Machine-learning estimates, not calculations

interface between cadmium(0001) and aluminum fluoride (10−10)
functional: surrogate r²SCAN+rVV10
remark: this method failed a lab check: a work of adhesion's change between two substrates
work of separation: 0.2 J/m²

gallium(III) selenide (010) [Cc] with a TcP3(100) [Pnma] overlayer
functional: surrogate r²SCAN+rVV10
work of separation: 0.9 J/m²

Y2MoO6(010) [C2/c] with a niobium-tin(100) [Pm-3n] overlayer
functional: surrogate r²SCAN+rVV10
remark: this method failed a lab check: work of separation
work of separation: 2.8 J/m²

holmium oxide (110) [Ia-3] with a cesium(110) [Im-3m] overlayer
functional: surrogate r²SCAN+rVV10
remark: this method failed a lab check: work of separation
work of separation: 0.8 J/m²

hafnium disilicide (010) [Cmcm] with a molybdenum mononitride (10-10) [P63mc] overlayer
functional: surrogate r²SCAN+rVV10
work of separation: 3.2 J/m²

tungsten(111) [Im-3m] with an YbHg(111) [Pm-3m] overlayer
functional: surrogate r²SCAN+rVV10
work of separation: 2.6 J/m²

Fm-3m Co2MnSi(110) on I4/mcm Ta2B(101)
functional: surrogate r²SCAN+rVV10
work of separation: 4.4 J/m²

calcium titanate (100) [Pnma] with a HoHg(100) [Pm-3m] overlayer
functional: surrogate r²SCAN+rVV10
remark: this method failed a lab check: work of separation
work of separation: 2.4 J/m²

magnesium silicon arsenide (100) [I-42d] with a potassium manganese fluoride (111) [Pm-3m] overlayer
functional: surrogate r²SCAN+rVV10
work of separation: 1.5 J/m²

Pcca BiGaO3(100) on P42/nmc HfO2(001)
functional: surrogate r²SCAN+rVV10
work of separation: 2 J/m²

NbPd3(112) [I4/mmm] with a cobalt(10-10) [P63/mmc] overlayer
functional: surrogate r²SCAN+rVV10
work of separation: 4.1 J/m²

germanium(110) [Fd-3m] with a bismuth(0001) [R-3m] overlayer
functional: surrogate r²SCAN+rVV10
remark: this method failed a lab check: work of separation
work of separation: 0.7 J/m²

iron monosilicide (110) [P213] with a TbHg(110) [Pm-3m] overlayer
functional: surrogate r²SCAN+rVV10
remark: this method failed a lab check: work of separation
work of separation: 2.9 J/m²

lead(II) oxide (100) [Pbcm] with a rubidium tetrachlorozincate (001) [Pnma] overlayer
functional: surrogate r²SCAN+rVV10
work of separation: 0.2 J/m²

interface between titanium(0001) and tetragonal zirconia-structured zirconia(001)
functional: surrogate r²SCAN+rVV10
remark: this method failed a lab check: a work of adhesion's change between two substrates
work of separation: 3.4 J/m²

Na2PtO2(010) [Immm] with an Ag2SiS3(001) [P21/c] overlayer
functional: surrogate r²SCAN+rVV10
work of separation: 0.7 J/m²

Fm-3m Cu(111) on Pm-3m NdHg(110)
functional: surrogate r²SCAN+rVV10
work of separation: 2.4 J/m²

indium monoselenide (0001) [P-6m2] with a TmAu(110) [Pm-3m] overlayer
functional: surrogate r²SCAN+rVV10
remark: this method failed a lab check: work of separation
work of separation: 1.1 J/m²

scandium monosilicide (111) [Cmcm] with a Zr2Ni(101) [I4/mcm] overlayer
functional: surrogate r²SCAN+rVV10
work of separation: 3.5 J/m²

P213 CoSi(100) on I4/mmm Sr3Ti2O7(001)
functional: surrogate r²SCAN+rVV10
remark: this method failed a lab check: work of separation
work of separation: 1.1 J/m²

interface between copper(001) and Sn-ended strontium stannate (010)
functional: surrogate r²SCAN+rVV10
remark: this method failed a lab check: a work of adhesion's change between two substrates
work of separation: 1.7 J/m²

Cu3Sn(001) [Pmmn] with a Nb3Se4(11-20) [P63/m] overlayer
functional: surrogate r²SCAN+rVV10
work of separation: 0.6 J/m²

HoTl(111) [Pm-3m] with a palladium(111) [Fm-3m] overlayer
functional: surrogate r²SCAN+rVV10
work of separation: 3.7 J/m²

germanium telluride (110) [Fm-3m] with a copper aluminum disulfide (110) [I-42d] overlayer
functional: surrogate r²SCAN+rVV10
work of separation: 0.4 J/m²